Estimates for ideal, clean interfaces

With surrogate r²SCAN+rVV10, we obtain for LiZn (100)/KF (100) (remark: this method failed a lab check: work of separation) a work of separation of 0.39 J/m².
Calculations on VIr3 (111)/Ti2GaN (0001) with surrogate r²SCAN+rVV10 yield a work of separation of 5.99 J/m².
Calculations on Ta (110)/Ta3AlC2 (0001) with surrogate r²SCAN+rVV10 yield a work of separation of 5.65 J/m².
With surrogate r²SCAN+rVV10, we obtain for Sb (0001)/BaMg2Bi2 (0001) (remark: this method failed a lab check: work of separation) a work of separation of 0.39 J/m².
Calculations on BaMoO3 (100)/WSi2 (101) with surrogate r²SCAN+rVV10 yield a work of separation of 2.28 J/m².
Calculations on Cr5B3 (101)/YGe3 (010) with surrogate r²SCAN+rVV10 yield a work of separation of 4.04 J/m².
With surrogate r²SCAN+rVV10, we obtain for Ir (110)/Y2C (10-14) a work of separation of 4.8 J/m².
With surrogate r²SCAN+rVV10, we obtain for TmAu (110)/CsCl (100) (remark: this method failed a lab check: work of separation) a work of separation of 0.59 J/m².
With surrogate r²SCAN+rVV10, we obtain for PtSb (10-11)/tetragonal YSi2 (001) a work of separation of 2.64 J/m².
Calculations on HoTl (111)/Gd2BiO2 (001) with surrogate r²SCAN+rVV10 yield a work of separation of 2.29 J/m².
Calculations on PtCoO2 (0001)/Au (110) with surrogate r²SCAN+rVV10 yield a work of separation of 3.57 J/m².
With surrogate r²SCAN+rVV10, we obtain for Ir3Si4 (100)/PdCoO2 (01-15) a work of separation of 3.97 J/m².
With surrogate r²SCAN+rVV10, we obtain for Sr2GeSe4 (010)/CuAlS2 (110) a work of separation of 0.78 J/m².
With surrogate r²SCAN+rVV10, we obtain for α-W (100)/CsN3 (112) (remark: this method failed a lab check: work of separation) a work of separation of 1.42 J/m².
Calculations on BaAg2 (011)/ZnGa2O4 (111) with surrogate r²SCAN+rVV10 (remark: this method failed a lab check: work of separation) yield a work of separation of 2.48 J/m².
With surrogate r²SCAN+rVV10, we obtain for NdGa2 (10-11)/Fe (110) a work of separation of 3.24 J/m².